Machine-learning estimates, not calculations

m-HfO2, Ba on Hf's site next to interstitial Cr by estimated HSE06 (remark: shallow levels aren't counted) => transition level above valence band (+1/0) 2.71 eV
α-Al2O3, Na_Al-H_i complex by ML-HSE06 (remark: shallow levels aren't counted) => transition level for +1/0 relative to the VBM 0.89 eV
h-BN (P63/mmc), Si on B's site next to interstitial Cr by estimated HSE06 (remark: shallow levels aren't counted) => transition level above valence band (+1/0) 3.54 eV
bixbyite In2O3, substitutional Ti on the In site paired with N substituting for O at nearest-neighbour distance by surrogate HSE06 (remark: shallow levels aren't counted) => transition level above valence band (+4/+3) 0.88 eV
α-GaN, first-neighbour pair formed by Te occupying one N site and Ba substituting for Ga by ML-predicted HSE06 (remark: shallow levels aren't counted) => position of the +2/+1 level above the VBM 0.61 eV
4H-SiC (P63mc), Co_i interstitial beside a K_C substitution by ML-HSE06 (remark: shallow levels aren't counted) => position of the +3/+2 level above the VBM 0.21 eV
silicon, La on Si's site next to Pd on Si's site by ML-predicted HSE06 (remark: shallow levels aren't counted) => 0/-1 level relative to the VBM 0.97 eV
ZrSiO4 (I41/amd), Sb substituting for Zr in the first coordination shell of Ge at a site normally held by Zr by ML-HSE06 (remark: shallow levels aren't counted) => -1/-3 thermodynamic level (from VBM) 4.88 eV
wurtzite AlN, Li occupying one Al site next to N at an interstitial site by ML-estimated HSE06 (remark: shallow levels aren't counted) => +2/+1 ionization level above the VBM 0.89 eV